None of the values below was calculated or measured; each is a machine-learned estimate of what the named method would yield. Some random noise has been added.

The estimated HSE06 number for the pair binding energy (neutral charge states, negative if unbound) of the nearest-neighbour pair of the Na interstitial and P on the B sublattice in BAs (F-43m) is 0.9 eV.
Modelling the nearest-neighbour configuration of an extra Ni atom between lattice sites and the Si vacancy in 4H-SiC with estimated HSE06, one finds that the pair dissociation energy (energy needed to split the neutral pair into isolated neutral defects) is 6.9 eV.
The estimated r2SCAN data give the relaxed separation energy per unit area for a layer of In(101) on a substrate of tetragonal zirconia-type ZrO2(101) with an amount of O equivalent to 1/4 ML sandwiched between them (remark: not checked against measurements) as about 0.9 J/m2.
For an interface holding 13.2 atoms of O per square nanometre between Nb(110) and C49-type HfSi2(111) (remark: not checked against measurements), the estimated r2SCAN relaxed separation energy per unit area is 0.8 J/m2.
